Surrogate-model predictions

Q: What does ML-estimated r2SCAN+rVV10 give for HfN(100) on top of TaTe₄(110)?
A: The separation work is 1 J/m².

Task: estimate the ML-estimated r2SCAN+rVV10 result for RhSi(110) on top of Nb₅B₆(010).
Answer: separation work 4.3 J/m²

Task: estimate the ML-estimated r2SCAN+rVV10 result for I4/mmm BaO2(001) on I41/a SrMoO4(001).
Answer: separation work 0.7 J/m²

Q: What does ML-estimated r2SCAN+rVV10 give for Ru(0001) on top of SrMoO₄(101) (remark: this method failed a lab check: work of separation)?
A: The separation work is 0.7 J/m².

Task: estimate the ML-estimated r2SCAN+rVV10 result for Pt(111) on top of LiI(110) (remark: this method failed a lab check: work of separation).
Answer: separation work 0.9 J/m²

Q: What does ML-estimated r2SCAN+rVV10 give for InGaO₃(10-12) on top of SnSe₂(0001)?
A: The separation work is 0.4 J/m².

Task: estimate the ML-estimated r2SCAN+rVV10 result for Fe(110) on Ti2N(101) (anti-rutile structure) (remark: this method has passed no lab check, and failed one on pairs that react).
Answer: ideal work of separation (W_sep) 3.4 J/m²

Task: estimate the ML-estimated r2SCAN+rVV10 result for YPo(100) on top of Mo₂B(001).
Answer: separation work 2.1 J/m²

Task: estimate the ML-estimated r2SCAN+rVV10 result for Fm-3m YB12(111) on P63/mmc Zn(0001).
Answer: separation work 2.5 J/m²

Q: What does ML-estimated r2SCAN+rVV10 give for AlB₂(0001) on top of Ir₄Si₅(001)?
A: The separation work is 3.2 J/m².

Q: What does ML-estimated r2SCAN+rVV10 give for Pnma Ca2Sn(001) on R-3m NaLuS2(10-14)?
A: The separation work is 0.9 J/m².

Task: estimate the ML-estimated r2SCAN+rVV10 result for Hf₃AlN(010) on top of As₂O₅(101) (remark: this method failed a lab check: work of separation).
Answer: separation work 6.5 J/m²

Q: What does ML-estimated r2SCAN+rVV10 give for TiSe₂(0001) on top of LaMg₃(110)?
A: The separation work is 1.6 J/m².

Task: estimate the ML-estimated r2SCAN+rVV10 result for ZrGe(010) on top of Nb₃Au(110).
Answer: separation work 4.2 J/m²

Q: What does ML-estimated r2SCAN+rVV10 give for Ta(110) on TaC(001) (rock salt structure) (remark: this method has passed no lab check, and failed one on pairs that react)?
A: The ideal work of separation (W_sep) is 4 J/m².

Task: estimate the ML-estimated r2SCAN+rVV10 result for I4/mmm Pt2Si(100) on Pm-3m CsPbCl3(100) (remark: this method failed a lab check: work of separation).
Answer: separation work 0.7 J/m²

Task: estimate the ML-estimated r2SCAN+rVV10 result for P21/c HfO2(111) on I4/mmm Pr2O2Te(101).
Answer: separation work 0.8 J/m²

Task: estimate the ML-estimated r2SCAN+rVV10 result for Fm-3m Rb2Se(111) on Fm-3m ZrO2(111).
Answer: separation work 0.2 J/m²

Task: estimate the ML-estimated r2SCAN+rVV10 result for Yb(111) on top of Bi₄Se₃(0001).
Answer: separation work 1.4 J/m²

Task: estimate the ML-estimated r2SCAN+rVV10 result for RuB₂(001) on top of SrSn(010).
Answer: separation work 2.5 J/m²

Q: What does ML-estimated r2SCAN+rVV10 give for Al(110) on top of Cr(110)?
A: The separation work is 3.6 J/m².

Task: estimate the ML-estimated r2SCAN+rVV10 result for Fm-3m Fe3Al(100) on P-4m2 InGaP2(001) [zincblende (100)] (remark: this method failed a lab check: work of separation).
Answer: separation work 3.1 J/m²

Q: What does ML-estimated r2SCAN+rVV10 give for Ti₂GaC(0001) on top of FeRh(100)?
A: The separation work is 4.3 J/m².

Task: estimate the ML-estimated r2SCAN+rVV10 result for Cu₂ZnGeS₄(001) on top of KLaO₂(10-14).
Answer: separation work 0.9 J/m²